Surrogate-model predictions

Task: estimate the ML-HSE result for a Ge–N defect pair (Ge_Si–Nᵢ) in alpha-quartz SiO₂ (remark: shallow levels aren't counted).
Answer: transition level ε(+1/0) measured from the VBM 2.61 eV

Task: estimate the ML-estimated HSE result for a Ni–Li defect pair (Ni_Ga–Liᵢ) in monoclinic Ga₂O₃ (remark: shallow levels aren't counted).
Answer: transition level ε(+1/0) measured from the VBM 1 eV

Q: What does ML-HSE give for As on N's site next to Y on Ga's site in wurtzite GaN (P63mc) (remark: shallow levels aren't counted)?
A: The transition level ε(+4/+2) measured from the VBM is 0.02 eV.

Task: estimate the ML-predicted HSE result for a C–N defect pair (C_O–N_O) in HfSiO₄ (No. 141) (remark: shallow levels aren't counted).
Answer: transition level ε(+1/0) measured from the VBM 3.77 eV

Task: estimate the surrogate HSE result for O on F's site next to Sc on Ca's site in CaF2 (Fm-3m) (remark: shallow levels aren't counted).
Answer: transition level ε(+1/0) measured from the VBM 3.18 eV

Task: estimate the surrogate HSE result for Si on Al's site next to Zn on Al's site in wurtzite AlN (P63mc) (remark: shallow levels aren't counted).
Answer: transition level ε(+1/0) measured from the VBM 0.41 eV

Task: estimate the ML-predicted HSE result for W on Hf's site next to interstitial C in monoclinic HfO2 (P21/c) (remark: shallow levels aren't counted).
Answer: transition level ε(−1/−2) measured from the VBM 4.21 eV

Task: estimate the surrogate HSE result for a Ca–Sc defect pair (Ca_Zr–Sc_Zr) in ZrHfO₄ (No. 7) (ordered alloy structure) (remark: shallow levels aren't counted).
Answer: transition level ε(+1/0) measured from the VBM 0.69 eV

Task: estimate the ML-HSE result for a Cl–Mo defect pair (Cl_O–Mo_Ti) in anatase TiO₂ (No. 141) (remark: shallow levels aren't counted).
Answer: transition level ε(+6/+5) measured from the VBM 0.35 eV

Q: What does surrogate HSE give for a Cl–Cl defect pair (Cl_C–Cl_C) in 4H-SiC (No. 186) (remark: shallow levels aren't counted)?
A: The transition level ε(+6/+4) measured from the VBM is 0.6 eV.

Q: What does estimated HSE give for Hf on Al's site next to N on As's site in zinc-blende AlAs (F-43m) (remark: shallow levels aren't counted)?
A: The transition level ε(+1/0) measured from the VBM is 1.71 eV.

Q: What does ML-estimated HSE give for Pd on Si's site next to interstitial Li in diamond cubic Si (Fd-3m) (remark: shallow levels aren't counted)?
A: The transition level ε(0/−1) measured from the VBM is 0.92 eV.

Task: estimate the ML-HSE result for a Si–Be defect pair (Si_Al–Beᵢ) in alpha-Al₂O₃ (remark: shallow levels aren't counted).
Answer: transition level ε(−1/−3) measured from the VBM 7.73 eV

Q: What does surrogate HSE give for Be on In's site next to Ga on P's site in zinc-blende InP (F-43m) (remark: shallow levels aren't counted)?
A: The transition level ε(+1/0) measured from the VBM is 0.46 eV.

Task: estimate the ML-estimated HSE result for an As–Sn defect pair (As_O–Sn_Si) in sinoite (Si₂N₂O) (remark: shallow levels aren't counted).
Answer: transition level ε(0/−1) measured from the VBM 2.85 eV

Task: estimate the ML-estimated HSE result for a H–Ni defect pair (Hᵢ–Niᵢ) in sphalerite ZnSe (remark: shallow levels aren't counted).
Answer: transition level ε(+1/−1) measured from the VBM 1.66 eV

Q: What does estimated HSE give for a La–Sb defect pair (La_Ge–Sb_Ge) in alpha-quartz GeO₂ (remark: shallow levels aren't counted)?
A: The transition level ε(0/−1) measured from the VBM is 5.28 eV.

Q: What does ML-HSE give for a Cu–N defect pair (Cu_C–N_C) in cubic diamond (C) (remark: shallow levels aren't counted)?
A: The transition level ε(0/−1) measured from the VBM is 2.29 eV.

Q: What does ML-predicted HSE give for an As–O defect pair (As_Si–O_Ge) in zinc-blende SiGe (ordered alloy structure) (remark: shallow levels aren't counted)?
A: The transition level ε(+1/0) measured from the VBM is 0.78 eV.

Task: estimate the ML-predicted HSE result for C on O's site next to Mg on Al's site in rhombohedral LaAlO3 (R-3c) (remark: shallow levels aren't counted).
Answer: transition level ε(+5/+3) measured from the VBM 2.13 eV